Output of a DFT surrogate for real and hypothetical materials.

Pd₅Pt₄Zn intermetallic in Pmmm, #47
functional: ML-r²SCAN
estimated bandgap: 0.0 eV